Estimates, from a fitted model

# ML-estimated bandgap [electronvolts]; ML-estimated bulk modulus [GPa]; ML-estimated ΔH_f [eV/atom]; ML-estimated volume per atom [Å³]
CuLaPdSe3 = 0.92, 62, -1.1, 22.4
Li<sub>2</sub>CdCI<sub>2</sub>O<sub>9</sub> = 4.21, 39.4, -1.2, 13.41
ZnInSbS = 0.97, 57, -0.46, 26.9
Na<sub>4</sub>SrZn<sub>2</sub>C<sub>2</sub>N<sub>6</sub> = 3.13, 52, -0.52, 14.79
ordered BaSrB<sub>2</sub>O<sub>5</sub> = 5.45, 66, -3.1, 14.08
Zr<sub>0.95</sub>La<sub>0.05</sub>IrSb = 1.77, 154, -1.0, 20.7
Cu<sub>0.52</sub>Zn<sub>2.48</sub>InS<sub>4</sub> = 2.23, 68, -0.9, 20.8
Li2S0.92O0.08 = 4.38, 42.6, -1.5, 14.79
ordered Rb<sub>0.75</sub>Na<sub>2.25</sub>AsS<sub>4</sub> = 3.00, 21.8, -1.0, 25.2
SrGa<sub>2</sub>GeS<sub>6</sub> = 3.24, 43.6, -1.1, 22.5
CsBaBiSe<sub>3</sub> = 1.30, 22.3, -1.3, 36.2
Na<sub>2</sub>Hg<sub>3</sub>(GeSe<sub>4</sub>)<sub>2</sub> = 2.02, 25.7, -0.51, 27.0
Yb<sub>1.92</sub>La<sub>0.08</sub>CdS<sub>4</sub> = 2.47, 71, -1.7, 24.4
VBi<sub>3</sub>O<sub>7</sub> = 2.34, 61, -1.7, 15.03
Li<sub>0.99</sub>Na<sub>0.01</sub>TaO<sub>3</sub> = 4.58, 139, -2.9, 10.58
Sm2Sc2Nb2O11 = 3.98, 155, -3.6, 12.60